thallium(0001) bonded to Hf-terminated strontium hafnate (101) (orthorhombic perovskite structure) by ML-r2SCAN+rVV10 with HSE06 band edges → n-type SBH 2.4 eV
Ni3Se4 (space group Fd-3m) by ML-r²SCAN → formation energy -0.3 eV atom⁻¹
rhombohedral magnesium titanate (0001)/tetragonal lanthanum oxyfluoride (101) heterointerface by ML-r2SCAN+rVV10 with HSE06 band edges → valence band offset of MgTiO₃ with respect to LaOF -0.6 eV
orthorhombic Ba3 H5 I1 (space group No. 63) by ML-r²SCAN → me* 0.7 mₑ
monoclinic Au5 Bi4 Cs5 In1 (space group No. 10) by ML-HSE → estimated band gap Eg 1.1 eV
tetragonal At1 Ce1 Ho1 O6 (space group No. 102) by ML-HSE (remark: 4f levels left out) → estimated band gap Eg 2.3 eV
monoclinic F1 O4 Ta1 Zr1 (space group No. 12) by ML-r²SCAN → me* 1.2 mₑ
monoclinic O13 Tl8 W3 (space group No. 6) by ML-r²SCAN → elastic shear modulus 9 GPa
amorphous silicon strontium oxynitride (Sr/(Si+Sr) = 0.38, N/(N+O) = 0.13) by ML-r²SCAN (remark: a learned potential made the glass) → formation energy per atom (ΔEf) -2.8 eV atom⁻¹
tetragonal copper indium diselenide (110) with a face-centered cubic platinum(100) overlayer, lattice match 2 by ML-r2SCAN+rVV10 (remark: this method failed a lab check) → work of separation 2.2 J/m2
orthorhombic Al2 Co1 Dy1 Zn2 (space group No. 63) by ML-r2SCAN, from the Fermi surface → average plasma frequency 3.0 eV
film of crystalline W₃Cr on amorphous zirconia, with 2 O/nm² at the interface by ML-r²SCAN (remark: a learned potential made the glass; this method failed a lab check) → Φm,eff 4.0 eV
Ba4Te3S (space group Pmm2), (010) surface by ML-RPBE → energy of adsorption of H₂O (GGA-RPBE) -0.5 eV
Sc14O16(SeO4)5 (space group C2), F on O's site by ML-HSE (remark: further charges may be stable) → transition level ε(0/-1) measured from the VBM 2.6 eV
hexagonal Fe6 Mo1 P4 (space group No. 187) by ML-r²SCAN → B0 164 GPa
a-Ge₀.₁₃Si₀.₁₄Se₀.₄₈S₀.₂₅ by an ML model of a learned potential → ρ_mass 3.0 g/cc
cubic Si (space group No. 227), Li interstitial by ML-r²SCAN (remark: further charges may be stable) → transition level ε(+1/0) measured from the VBM 1.1 eV
CuHgSeSF2 (space group Pm) by ML-r²SCAN → isotopically pure average lattice thermal conductivity at room temperature (r2SCAN, BTE) 0.9 W/m·K
Cd5(PO4)3Cl (space group P63/m), at 300 K by ML-r²SCAN → lattice thermal conductivity κl in the absence of isotopic disorder 1.3 W/m·K
R-3m As(0001) on R3m BaTiO3(11-20) by ML-r2SCAN+rVV10 with HSE06 band edges (remark: this method failed a lab check) → n-type SBH 0.7 eV
orthorhombic Ca1 Cu1 Rh1 (space group No. 63) by ML-r²SCAN → plasma frequency 3.6 eV
monolayer MoSSe (Se side down) on Pb(100) by ML-r2SCAN+rVV10 → unrelaxed work of separation W_sep 0.4 J/m2
monoclinic Ca1 Cu1 Mn1 Te3 (space group No. 11) by ML-HSE → estimated band gap Eg 0.0 eV
rhombohedral Bi2 Pb1 S2 Te2 (space group No. 166) by ML-r2SCAN+rVV10 → estimated band gap Eg 0.8 eV